These calculated values have been blurred a little, so none is exact

| Formula | Symmetry | Case | Functional | Remark | Result |
|---|---|---|---|---|---|
| α-quartz SiO2 | P3221 | P on Si's site next to a vacancy of O | approximate HSE06 | P_Si–v_O(+3) may not be converged | complex binding energy for total charge +3 -1.78 eV |
| 4H-SiC | - | one O atom in place of a host C atom adjacent to an extra H atom between lattice sites | approximate HSE06 | - | binding energy (positive if they attract) (O_C(0) + H_i(-1) → O_C–H_i(-1)) 0.63 eV |
| wurtzite ZnO | - | Ag substituting for Zn with one H atom in an interstitial position as its nearest neighbour | approximate HSE06 | - | binding energy for Ag_Zn(-1) + H_i(+1) → Ag_Zn–H_i(0) 1.37 eV |
| SiGe, ordered as zinc blende (the real alloy is random) | - | complex of an antimony atom occupying a silicon site and a hydrogen interstitial | approximate HSE06 | Sb_Si–H_i can rearrange into a lower defect | energy released by the reaction Sb_Si(+1) + H_i(+1) → Sb_Si–H_i(+2) -0.17 eV |
| c-Si | - | extra H atom between lattice sites in the first coordination shell of Ag on the Si sublattice | approximate HSE06 | - | binding energy at E_F = the valence band's top 0.88 eV |
| zinc-blende InP | - | complex of a C_P substitution and magnesium replacing an indium atom | approximate HSE06 | - | binding energy at E_F = the conduction band's bottom 0.08 eV |
| C | Fd-3m | N on C's site next to N on C's site | approximate HSE06 | - | Fermi-level-dependent binding energy at the conduction band's bottom 2.48 eV |
| cuprite Cu2O | - | Cl atom occupying an O site paired with a H interstitial | approximate HSE06 | - | binding energy (positive if they attract) (Fermi level at the valence band's top) 0.2 eV |
| zinc-blende GaAs | F-43m | substitutional B on the Ga sublattice paired with a Si_As substitution | approximate HSE06 | B_Ga–Si_As(-1) can rearrange into a lower defect | binding energy of the -1 complex 0.02 eV |
| litharge-type SnO | - | V_O-V_O complex | approximate HSE06 | - | binding energy (attraction positive) for v_O(0) + v_O(0) → v_O–v_O(0) 0.52 eV |
| α-Al2O3 | - | C at an Al site paired with a missing O atom | approximate HSE06 | a lower state of C_Al–v_O(+4) may be missing; C_Al–v_O(+4) may not be converged; C_Al–v_O can rearrange into a lower defect | binding energy (positive if they attract) (C_Al(+2) + v_O(+2) → C_Al–v_O(+4)) 0.17 eV |
| zinc-blende ZnSe | - | nearest-neighbour pair of Cl on the Se sublattice and Cl substituting for Se | approximate HSE06 | - | defect-pair binding energy for Cl_Se(+1) + Cl_Se(+1) → Cl_Se–Cl_Se(+2) -0.66 eV |
| monoclinic HfO2 | - | Si at a site normally held by Hf immediately neighbouring the V_Hf defect | approximate HSE06 | the host may rearrange around Si_Hf–v_Hf(0); Si_Hf–v_Hf can rearrange into a lower defect; the host may rearrange around v_Hf(0) | neutral complex dissociation energy 1.28 eV |
| 2H-AlN | - | complex of a Li atom occupying an Al site and substitutional O on the N sublattice | approximate HSE06 | - | energy gain upon Li_Al(-1) + O_N(+1) → Li_Al–O_N(0) 1.19 eV |
| MgO | Fm-3m | Ti on Mg's site next to a vacancy of O | approximate HSE06 | - | binding energy for Ti_Mg(+1) + v_O(+1) → Ti_Mg–v_O(+2) -0.07 eV |
| β-Ga2O3 | - | F-on-O substitution and N occupying one O site on neighbouring sites | approximate HSE06 | - | equilibrium binding energy at the conduction band's bottom 1.08 eV |
| cubic CaF2 | - | one Na atom in place of a host Ca atom with one F atom in an interstitial position as its nearest neighbour | approximate HSE06 | - | neutral complex dissociation energy 0.61 eV |
| zinc-blende AlAs | - | 1NN complex of an empty As lattice site with Be on the Al sublattice | approximate HSE06 | - | complex binding energy for total charge +2 1.45 eV |
| β-Si3N4 | - | C_N-Si_N complex | approximate HSE06 | - | binding energy (positive if they attract) (Fermi level at the conduction band's bottom) -0.3 eV |
| rutile SnO2 | P42/mnm | nearest-neighbor pair of Zn substituting for Sn and Nb replacing a Sn atom | approximate HSE06 | - | binding energy (positive if they attract) (Fermi level at the conduction band's bottom) 1.64 eV |
| zinc-blende ZnS | F-43m | vacancy on the sulfur site beside a missing sulfur atom | approximate HSE06 | - | neutral-state association energy -0.12 eV |
| 2H-WS2 | P63/mmc | nearest-neighbor pair of a V_W vacancy and a Nb atom occupying a W site | approximate HSE06 | - | binding energy (positive if they attract) (Fermi level at the valence band's top) 0.26 eV |
| zircon, ZrSiO4 | - | complex of P replacing a Si atom and P in place of one Si atom | approximate HSE06 | some electrons of P_Si–P_Si(-4) may be the host's own; P_Si–P_Si(-4) may not be converged; some electrons of P_Si(-3) may be the host's own | fixed-charge binding energy for P_Si(-3) + P_Si(-1) → P_Si–P_Si(-4) -0.19 eV |
| wurtzite GaN | - | C atom occupying a Ga site paired with a missing N atom | approximate HSE06 | C_Ga–v_N can rearrange into a lower defect | binding energy for C_Ga(+1) + v_N(0) → C_Ga–v_N(+1) 1.85 eV |